Machine-learning estimates, not calculations

baddeleyite-type HfO₂, hafnium-site nickel next to hafnium-site scandium; ML-HSE06; binding energy (positive if they attract) (between neutral defects): 0.59 eV
3C-SiC, carbon on the silicon site next to silicon-site germanium; estimated HSE06; binding energy (positive if they attract) (C_Si(0) + Ge_Si(0) → C_Si–Ge_Si(0)): 0.02 eV
α-Al2O3 in R-3c, Re on Al's site next to Sc on Al's site; estimated HSE06; binding energy (positive if they attract) (Re_Al(+1) + Sc_Al(0) → Re_Al–Sc_Al(+1)): 0.19 eV